crystal & space group & method & modulus of rigidity (G) [GPa] \\
\hline
AuZn$_{15}$Ge$_{16}$P$_{32}$ & #81 & ML-DFT-r2SCAN & 45.9 \\